Properties predicted by machine learning for materials that may not exist (not first-principles results)

HfNb in Pm-3m, #221 by ML-r2SCAN, quasi-harmonic to first order => r²SCAN orientation-averaged coefficient of linear thermal expansion at 300 K 7 ×10⁻⁶ K⁻¹
GaAsO4(0001) on AlGaN2(010) [wurtzite (10-10)] by ML-r2SCAN+rVV10 with HSE06 band edges => valence band offset ΔEv (positive if lower in AlGaN2) -2.1 eV
RhBi deposited on c-BN(001) by ML-r²SCAN => interfacial energy σ 5.0 J/m^2
As33Te22W45 glass by ML-r2SCAN+rVV10 (remark: a learned potential made the glass) => tensile modulus 69 GPa
TlPF6(01-12) in R-3m, #166, from the bulk band edges by ML-r²SCAN => IP 8.7 eV
BaTeIr(10-1) in P21/m, #11 by ML-r2SCAN+rVV10 => work function 2.8 eV
Hg9Cd6Be2Mg3Se20 in I-42m, #121, Hg-site Li by ML-r2SCAN+rVV10 with HSE06 band edges (remark: further charges may be stable) => (1-/0) charge transition level above the VBM 0.0 eV
AlGa4As5 in R3m, #160, Ga self-interstitial, optimal growth conditions for forming the defect by ML-r2SCAN+rVV10 with HSE06 band edges (remark: further charges may be stable) => defect formation energy at mid-gap 2.7 eV
Zn4CdTe5 in P21, #4, temperature: 300 by ML-r²SCAN => direction-averaged phonon thermal conductivity of the isotopically pure crystal at 300 K from the Boltzmann transport equation with r2SCAN 7 W m⁻¹ K⁻¹
Pr2BaSi2O7F2 in P-1, #2 by ML-r²SCAN => shear elastic modulus 47 GPa
P6/mmm ScB2(0001) on I4/mmm Ba2ZrO4(001) by ML-r2SCAN+rVV10 with HSE06 band edges (remark: this method failed a lab check) => Schottky barrier height for electrons 1.4 eV
Pnma SrZrO3(010) on Pnma GeSe(001) by ML-r2SCAN+rVV10 with HSE06 band edges => valence band offset ΔEv (positive if lower in GeSe) -2.6 eV